About these data: all values are estimated by a machine-learned model of the named method and are neither calculated nor measured. Some random noise has been added.

Property: binding energy (neutral pair relative to its separate neutral parts, positive if bound); system: interstitial F paired with P substituting for Be at nearest-neighbour distance in wurtzite BeO; ML-predicted HSE06 value: 8.2 eV.
The ML-predicted HSE06 number for the pair dissociation energy (energy needed to split the neutral pair into isolated neutral defects) of a defect pair in GaAs with the Mn_i defect next to an extra S atom between lattice sites is 1.5 eV.
With exchange and correlation described by ML-predicted HSE06, the neutral-pair binding energy (positive when the pair is more stable than its separate neutral parts) for the nearest-neighbour configuration of Zn at an interstitial site and substitutional Bi on the Si site in Si (Fd-3m) is about -0.2 eV.
ML-predicted HSE06 binding energy (drop in energy from two distant neutral defects to one neutral pair) for Pt occupying one Si site paired with Zr occupying one Si site at nearest-neighbour distance in SiGe, ordered as zinc blende (the real alloy is random): 1.0 eV.
The table lists the ML-predicted HSE06 pair binding energy (energy of the isolated neutral defects minus that of the neutral pair) for Ru on the Ge sublattice and a vacant O site on neighbouring sites in GeO2 (P42/mnm) as 1.6 eV.
Estimated neutral-state binding energy for a single Mg atom replacing Ge directly beside Sr on the Si sublattice in SiGe, ordered as zinc blende (the real alloy is random) (ML-predicted HSE06): about 2.25 eV.
The pair dissociation energy (energy needed to split the neutral pair into isolated neutral defects) obtained with ML-predicted HSE06 for the first-neighbour pair formed by the Au interstitial and a single Fe atom replacing Ga in GaP (F-43m) is 1.3 eV.
System: an interstitial H atom trapped by a cluster of four Sn substituted next to a vacancy in germanium; functional: ML-predicted HSE06; neutral-interstitial binding energy: 1.53 eV.
Using ML-predicted HSE06, we find that the defect binding energy (pair and separate parts all uncharged, positive means bound) for the W_i defect as a nearest neighbour of O at an interstitial site in zinc-blende AlAs is 1.0 eV.
With ML-predicted HSE06, the pair binding strength (energy by which the neutral pair lies below its separate neutral constituents) for Ru at an interstitial site as a nearest neighbour of one vanadium atom in place of a host Si atom in SiGe (F-43m) is about 1.6 eV.
